Estimates for ideal, clean interfaces

Formula & Functional & Remark & Work of separation [J/m²] \\
\hline
Fd-3m Ge(110) on P63mc ZnO(10-10) & ML-r²SCAN+rVV10 & - & 1.2 \\
α2-Ti$_3$Al(10$\bar{1}$0) on cubic Sc$_3$InN(100) & ML-r²SCAN+rVV10 & - & 3.1 \\
hexagonal magnesium(10$\bar{1}$0) on rhombohedral KHoS$_2$(0001) & ML-r²SCAN+rVV10 & this method failed a lab check: work of separation & 0.2 \\
orthorhombic Ru$_5$Si$_3$(110) on AuCu3-type TmIn$_3$(110) & ML-r²SCAN+rVV10 & - & 3.1 \\